Output of a DFT surrogate for possibly hypothetical materials (not first-principles results)

With ML-r²SCAN, we obtain for Ca12Al14O33 (P1) (remark: without LO-TO splitting) a highest Γ-point phonon frequency of 929 1/cm.
Calculations on Cs6PtGa4S10 (Immm) with ML-r²SCAN+rVV10 (remark: without LO-TO splitting) yield a highest Γ-point phonon frequency of 419 1/cm.
Calculations on Cd3AsI2Br (Pm) with ML-r²SCAN+rVV10 (remark: without LO-TO splitting) yield a highest Γ-point phonon frequency of 231 1/cm.
Calculations on Li2ZnSnS4 (Pc) with ML-r²SCAN (remark: without LO-TO splitting) yield a highest Γ-point phonon frequency of 400 1/cm.
Calculations on Na2PbO3 (C2/c) with ML-r²SCAN (remark: without LO-TO splitting) yield a highest Γ-point phonon frequency of 518 1/cm.
With ML-r²SCAN+rVV10, we obtain for BaSiSe3 (P-4m2) (remark: without LO-TO splitting) a highest Γ-point phonon frequency of 478 1/cm.
Calculations on Mg3GaN (Pm-3m) with ML-r²SCAN (remark: without LO-TO splitting) yield a highest Γ-point phonon frequency of 475 1/cm.
Calculations on Bi2Ge3Se6 (R3m) with ML-r²SCAN+rVV10 (remark: without LO-TO splitting) yield a highest Γ-point phonon frequency of 213 1/cm.
With ML-r²SCAN, we obtain for LaScSe2O6F2 (P21/m) (remark: without LO-TO splitting) a highest Γ-point phonon frequency of 887 1/cm.
Calculations on NbBi3PdO8 (P21/c) with ML-PBEsol+U (remark: without LO-TO splitting) yield a highest Γ-point phonon frequency of 731 1/cm.
Calculations on Sr2IrO5 (Pna21) with ML-r²SCAN (remark: without LO-TO splitting) yield a highest Γ-point phonon frequency of 770 1/cm.
Calculations on BaCuScTe2Se (Cmcm) with ML-r²SCAN+rVV10 (remark: without LO-TO splitting) yield a highest Γ-point phonon frequency of 223 1/cm.
With ML-PBEsol+U, we obtain for RbMnTlIrO6 (P21/m) (remark: without LO-TO splitting) a highest Γ-point phonon frequency of 688 1/cm.
With ML-r²SCAN, we obtain for Zn3Al2S6 (R3) (remark: without LO-TO splitting) a highest Γ-point phonon frequency of 460 1/cm.
Calculations on Ga4SiSe4 (I-4) with ML-HSEsol (remark: without LO-TO splitting) yield a highest Γ-point phonon frequency of 414 1/cm.
Calculations on BaTi2Be2O8 (Cmcm) with ML-r²SCAN (remark: without LO-TO splitting) yield a highest Γ-point phonon frequency of 1072 1/cm.
Calculations on Y2MoO5(O2) (P21/c) with ML-r²SCAN (remark: without LO-TO splitting) yield a highest Γ-point phonon frequency of 969 1/cm.
Calculations on YPt3O6 (R3m) with ML-r²SCAN (remark: without LO-TO splitting) yield a highest Γ-point phonon frequency of 652 1/cm.
With ML-r²SCAN+U, we obtain for AlLaTiCrO6 (Pc) (remark: without LO-TO splitting) a highest Γ-point phonon frequency of 755 1/cm.
With ML-r²SCAN, we obtain for NaBa2Be(B2O5)(BO3) (P21/c) (remark: without LO-TO splitting) a highest Γ-point phonon frequency of 1401 1/cm.
With ML-r²SCAN+rVV10, we obtain for NiP2S6 (C2) (remark: without LO-TO splitting) a highest Γ-point phonon frequency of 597 1/cm.
With ML-r²SCAN, we obtain for RbBeBP2O8 (P-1) (remark: without LO-TO splitting) a highest Γ-point phonon frequency of 1303 1/cm.
With ML-r²SCAN, we obtain for CuMg2TeO6 (P1) (remark: without LO-TO splitting) a highest Γ-point phonon frequency of 715 1/cm.
Calculations on RbLi6TaO6 (R-3m) with ML-HSE06 (remark: without LO-TO splitting) yield a highest Γ-point phonon frequency of 752 1/cm.